ML-RPBE gives the (1 0 0) facet of Nb2Ti2ZrY3Ge4 (#107) an adsorption energy of O by RPBE of -3.13 eV.
ML-r²SCAN predicts that the (100) surface of ZnV2Se4 (Fd-3m) has an adsorption energy of H by r2SCAN of 0.27 eV.